At the ML-HSE06 with spin–orbit coupling level, the junction between In$_{0.5625}$Al$_{0.125}$Ga$_{0.3125}$As and InP, strained to GaAs (001) (remark: this method failed a lab check) shows a valence band step from InP to In$_{0.5625}$Al$_{0.125}$Ga$_{0.3125}$As of 0.4 eV.